{"formula": "Cs3Cd2CoI3Br6", "sg": "P6_3, No. 173", "case": "for T = 300 K", "xc": "ML-r2SCAN+U+rVV10", "κ_L at 100 nm grain size [W m⁻¹ K⁻¹]": 0.330}
{"formula": "Ca5LaMg4", "sg": "P4/mmm", "xc": "ML-r2SCAN", "ε_2^inter(0.75 eV)": 40.2}